Ca3AlSe4 in Cmmm, (110) surface
functional: ML-r2SCAN+rVV10
E_vac − E_F: 3.0 eV

(1 1 1)-oriented cubic AlTa3N4 surface in Ia-3, cubic
functional: ML-DFT (PBEsol)
E_vac − E_F: 4.1 eV

(30-31)-oriented hexagonal YTi5 surface in P6/mmm, hexagonal
functional: ML-DFT (r2SCAN)
E_vac − E_F: 3.4 eV

(1 1 0)-oriented cubic Zr3RhN surface in Pm-3m, cubic
functional: ML-DFT (r2SCAN)
E_vac − E_F: 2.8 eV